Machine-learning estimates, not calculations

With ML-r2SCAN+rVV10, we obtain for Pm-3m LaB6(111) on P63/mmc K3P(0001) (remark: this method failed a lab check: work of separation) an ideal work of separation of 0.99 J m-2.
With ML-r2SCAN+rVV10, we obtain for cubic YPt$_3$ (100)/cubic GaSb (100) (remark: this method failed a lab check: work of separation) an ideal work of separation of 2.89 J m-2.
With ML-r2SCAN+rVV10, we obtain for hexagonal Re (0001)/TaN (10$\bar{1}$0) (P$\bar{6}$m2) an ideal work of separation of 3.27 J m-2.
With ML-r2SCAN+rVV10, we obtain for Pm-3m LuMg(110) on Fm-3m CaF2(111) (remark: this method failed a lab check: work of separation) an ideal work of separation of 0.76 J m-2.
Calculations on monoclinic InNbO$_4$ (110)/rhombohedral LaAlO$_3$ (11$\bar{2}$0) with ML-r2SCAN+rVV10 yield an ideal work of separation of 2.18 J m-2.
Calculations on trigonal La$_2$O$_2$S (0001)/tetragonal SrWO$_4$ (101) with ML-r2SCAN+rVV10 yield an ideal work of separation of 0.75 J m-2.
Calculations on tetragonal PtS (001)/orthorhombic CsCuO (100) with ML-r2SCAN+rVV10 yield an ideal work of separation of 0.68 J m-2.
Calculations on F-43m ScNiBi(110) on F-43m LiAlGe(110) with ML-r2SCAN+rVV10 yield an ideal work of separation of 2.09 J m-2.
With ML-r2SCAN+rVV10, we obtain for cubic SrTl (110)/monoclinic TiO (201) an ideal work of separation of 1.57 J m-2.
With ML-r2SCAN+rVV10, we obtain for Y$_2$SiO$_5$ ($\bar{1}$11) covered by Pd (111) (remark: this method failed a lab check: a work of adhesion's change between two substrates) an ideal work of separation of 1.2 J m-2.
Calculations on hexagonal Co (0001)/orthorhombic Ca$_2$Sn (100) with ML-r2SCAN+rVV10 (remark: this method failed a lab check: work of separation) yield an ideal work of separation of 1.57 J m-2.
Calculations on Sn-terminated Zr$_2$SnC (0001) covered by K (110) with ML-r2SCAN+rVV10 (remark: this method has passed no lab check, and failed one on pairs that react) yield an ideal work of separation of 1.42 J m-2.
With ML-r2SCAN+rVV10, we obtain for RuB$_2$ (110) covered by Ni (111) (remark: this method has passed no lab check, and failed one on pairs that react) an ideal work of separation of 4.35 J m-2.
Calculations on hexagonal Pt$_2$Ge (10$\bar{1}$0)/TiO$_2$ (100) (P4$_2$/mnm) with ML-r2SCAN+rVV10 (remark: this method failed a lab check: work of separation) yield an ideal work of separation of 0.62 J m-2.
Calculations on B2 ErMg (110)/cubic Cu$_3$TaS$_4$ (100) with ML-r2SCAN+rVV10 (remark: this method failed a lab check: work of separation) yield an ideal work of separation of 1.97 J m-2.
With ML-r2SCAN+rVV10, we obtain for face-centered cubic Ni (100)/L12 Ni$_3$Si (100) an ideal work of separation of 5.87 J m-2.
With ML-r2SCAN+rVV10, we obtain for tetragonal BaNb$_4$O$_6$ (001)/orthorhombic La$_4$O$_4$Se$_3$ (100) (remark: this method failed a lab check: work of separation) an ideal work of separation of 1.3 J m-2.
With ML-r2SCAN+rVV10, we obtain for tetragonal ZnSnP$_2$ (101)/cubic AgBr (110) an ideal work of separation of 0.83 J m-2.
With ML-r2SCAN+rVV10, we obtain for tetragonal PdHg (110)/enargite-type Cu$_3$PSe$_4$ (010) (remark: this method failed a lab check: work of separation) an ideal work of separation of 0.95 J m-2.
With ML-r2SCAN+rVV10, we obtain for cubic AuZn (110)/tetragonal NiF$_2$ (110) (remark: this method failed a lab check: work of separation) an ideal work of separation of 0.71 J m-2.
With ML-r2SCAN+rVV10, we obtain for CsCl-type NdCd (100)/SiC (100) (F$\bar{4}$3m) (remark: this method failed a lab check: work of separation) an ideal work of separation of 4.16 J m-2.
Calculations on rhombohedral PtTe (0001)/hexagonal ScB$_2$ (0001) with ML-r2SCAN+rVV10 yield an ideal work of separation of 2.19 J m-2.
With ML-r2SCAN+rVV10, we obtain for hexagonal SrAg$_5$ (10$\bar{1}$0)/tetragonal Nb$_3$B$_2$ (111) an ideal work of separation of 2.65 J m-2.
Calculations on tetragonal Nb$_3$B$_2$ (100)/B2 TiRe (110) with ML-r2SCAN+rVV10 yield an ideal work of separation of 5.16 J m-2.